{"formula": "amorphous Ba76Ga13Ge11 oxide", "xc": "ML-r²SCAN+rVV10", "remark": "a learned potential made the glass", "elastic modulus (E) [GPa]": 43.5}
{"formula": "67.5GeO2-32.5B2O3 glass (mol%)", "xc": "ML-r²SCAN+rVV10", "remark": "a learned potential made the glass", "elastic modulus (E) [GPa]": 35.5}
{"formula": "Fe63Al23B14 glass", "xc": "ML-r²SCAN", "remark": "a learned potential made the glass; the modulus is about 15% above a fully relaxed glass's", "elastic modulus (E) [GPa]": 151}
{"formula": "44.9In2O3-39.1GeO2-15.9SnO2 glass (mol%)", "xc": "ML-r²SCAN+rVV10", "remark": "a learned potential made the glass", "elastic modulus (E) [GPa]": 101}